Estimates for ideal, clean interfaces

Within estimated r2SCAN+rVV10, Ca(001) on MoO2(010) (tugarinovite structure) (remark: this method has passed no lab check, and failed one on pairs that react) is found to have a work of separation of 2.63 J/m².
P6₃mc AlN(112̄0) on R3̄c TeO₃(011̄2) was studied in estimated r2SCAN+rVV10, where its work of separation equals 3.09 J/m².
Within estimated r2SCAN+rVV10, Pm3̄m SrTl(110) on R3̄ CaSnO₃(101̄4) (remark: this method failed a lab check: work of separation) is found to have a work of separation of 1.34 J/m².
Within estimated r2SCAN+rVV10, Os(0001) deposited on Ti-ended Ti₂AlN(0001) (remark: this method has passed no lab check, and failed one on pairs that react) is found to have a work of separation of 5.99 J/m².
P63/mmc MnAs(10-10) on I41/a CaZnF4(001) was studied in estimated r2SCAN+rVV10 (remark: this method failed a lab check: work of separation), where its work of separation equals 0.62 J/m².
Within estimated r2SCAN+rVV10, P6₃/mmc Os(101̄1) on P6₃/mmc Tb(0001) is found to have a work of separation of 4.43 J/m².
Cu(111) on Ti-ended CaTiO3(010) (orthorhombic perovskite structure) was studied in estimated r2SCAN+rVV10 (remark: this method failed a lab check: a work of adhesion's change between two substrates), where its work of separation equals 1.13 J/m².
Fd-3m LiZn(111) on I-42d CuBSe2(110) was studied in estimated r2SCAN+rVV10 (remark: this method failed a lab check: work of separation), where its work of separation equals 0.82 J/m².
Nb(110) on MoN(10−10) (δ-MoN structure) was studied in estimated r2SCAN+rVV10 (remark: this method has passed no lab check, and failed one on pairs that react), where its work of separation equals 4.16 J/m².
Within estimated r2SCAN+rVV10, Pm3̄m HoTl(111) on Pm3̄m NdHg(111) is found to have a work of separation of 2.33 J/m².
Within estimated r2SCAN+rVV10, Pnma CoB(001) on Im3̄m V(100) is found to have a work of separation of 5 J/m².
R-3m KDyS2(10-14) on P212121 BaGeO3(001) was studied in estimated r2SCAN+rVV10, where its work of separation equals 0.63 J/m².
P6/mmm TaB₂(0001) on P2/c ScNbO₄(010) was studied in estimated r2SCAN+rVV10 (remark: this method failed a lab check: work of separation), where its work of separation equals 1.97 J/m².
P4₂/mnm FeF₂(101) on F4̄3m BAs(110) was studied in estimated r2SCAN+rVV10, where its work of separation equals 1.37 J/m².
Within estimated r2SCAN+rVV10, Fm3̄m Ag(100) on Fm3̄m Au(111) is found to have a work of separation of 2.27 J/m².
P6/mmm NbAu₂(101̄0) on P6₃/mmc MoS₂(0001) was studied in estimated r2SCAN+rVV10 (remark: this method failed a lab check: work of separation), where its work of separation equals 1.74 J/m².